Cr4InAsSe2 [P2/m] | ML-DFT-r2SCAN | electronic DOS at the Fermi energy: 0.358 per eV per atom
NbCuPt11 [C2/m] | ML-DFT-r2SCAN | electronic DOS at the Fermi energy: 0.88 per eV per atom
PbAu3 [I4/mmm] | ML-DFT-r2SCAN | electronic DOS at the Fermi energy: 0.282 per eV per atom
Ti3Zn5 [Cmmm] | ML-DFT-r2SCAN | electronic DOS at the Fermi energy: 0.483 per eV per atom
YInSn3 [Cmmm] | ML-DFT-r2SCAN | electronic DOS at the Fermi energy: 0.411 per eV per atom
LaY2Ir [Pnma] | ML-DFT-r2SCAN | electronic DOS at the Fermi energy: 0.85 per eV per atom
Sc2Pd2Ga3 [C2/m] | ML-DFT-r2SCAN | electronic DOS at the Fermi energy: 0.506 per eV per atom
Mn4PbSb2 [I4/mcm] | ML-DFT-r2SCAN | electronic DOS at the Fermi energy: 0.426 per eV per atom
SrGa4Al2 [Immm] | ML-DFT-r2SCAN | electronic DOS at the Fermi energy: 0.242 per eV per atom
SbIrPt2 [P4/mmm] | ML-DFT-r2SCAN | electronic DOS at the Fermi energy: 0.511 per eV per atom
V4Cr5Al [P4/mmm] | ML-DFT-r2SCAN | electronic DOS at the Fermi energy: 0.82 per eV per atom
BaCu3Sb2 [C2/m] | ML-r²SCAN+rVV10 | electronic DOS at the Fermi energy: 0.271 per eV per atom
ScRh3B2 [P6/mmm] | ML-DFT-r2SCAN | electronic DOS at the Fermi energy: 0.334 per eV per atom
Ca2Au3Co5 [Ibam] | ML-DFT-r2SCAN | electronic DOS at the Fermi energy: 0.513 per eV per atom
ScRu5Ga4 [P4/mmm] | ML-DFT-r2SCAN | electronic DOS at the Fermi energy: 0.84 per eV per atom
Sc2PtSe [Cmcm] | ML-DFT-r2SCAN | electronic DOS at the Fermi energy: 0.569 per eV per atom